Machine-learning estimates, not calculations

the La(111)/rock salt-structured HfC(110) interface was studied in ML-estimated r²SCAN+rVV10 (remark: this method has passed no lab check, and failed one on pairs that react), where its work of separation equals 3.72 J/m². tetragonal K$_{2}$HgO$_{2}$(001) deposited on tetragonal GeO$_{2}$(100) was studied in ML-estimated r²SCAN+rVV10, where its work of separation equals 0.33 J/m². palmierite-type Ba$_{3}$V$_{2}$O$_{8}$(0001) deposited on rhombohedral InF$_{3}$(0001) was studied in ML-estimated r²SCAN+rVV10, where its work of separation equals 0.52 J/m². cubic Sr$_{3}$SnO(110) deposited on anti-ThCr2Si2-type La$_{2}$BiO$_{2}$(101) was studied in ML-estimated r²SCAN+rVV10, where its work of separation equals 1.27 J/m². Within ML-estimated r²SCAN+rVV10, Fm-3m La(110) on I41/amd HfSiO4(100) (remark: this method failed a lab check: work of separation) is found to have a work of separation of 1.16 J/m². Within ML-estimated r²SCAN+rVV10, NaCl-type TbN(100) deposited on orthorhombic BaBr$_{2}$(100) is found to have a work of separation of 0.43 J/m². Within ML-estimated r²SCAN+rVV10, P63/mmc Os(10-11) on Pm-3m YbIn(111) is found to have a work of separation of 3.45 J/m². cubic LaSe(100) deposited on TaN(10$\bar{1}$1) (P$\bar{6}$m2) was studied in ML-estimated r²SCAN+rVV10, where its work of separation equals 1.94 J/m². Within ML-estimated r²SCAN+rVV10, face-centered cubic Rh(111) deposited on hexagonal Hf$_{5}$Ge$_{3}$(0001) is found to have a work of separation of 4.52 J/m². Within ML-estimated r²SCAN+rVV10, tetragonal WSi$_{2}$(001) deposited on SiO$_{2}$(100) (P4$_{1}$2$_{1}$2) (remark: this method failed a lab check: work of separation) is found to have a work of separation of 2.53 J/m². cubic CaS(100) deposited on cubic BaZrO$_{3}$(110) was studied in ML-estimated r²SCAN+rVV10, where its work of separation equals 0.83 J/m². tetragonal FePt(100) deposited on rhombohedral Y$_{2}$C(0001) was studied in ML-estimated r²SCAN+rVV10, where its work of separation equals 3.6 J/m². Im-3m W(100) on P4/mmm TlAlF4(001) was studied in ML-estimated r²SCAN+rVV10 (remark: this method failed a lab check: work of separation), where its work of separation equals 0.59 J/m². Within ML-estimated r²SCAN+rVV10, trigonal SiO$_{2}$(10$\bar{1}$1) deposited on cubic OsSi(100) is found to have a work of separation of 2.3 J/m². Zr(0001) on TiO2(110) (brookite structure) was studied in ML-estimated r²SCAN+rVV10 (remark: this method failed a lab check: a work of adhesion's change between two substrates), where its work of separation equals 3.14 J/m². tetragonal Ba$_{2}$ZnN$_{2}$(110) deposited on tetragonal K$_{2}$PdCl$_{4}$(100) was studied in ML-estimated r²SCAN+rVV10, where its work of separation equals 0.5 J/m².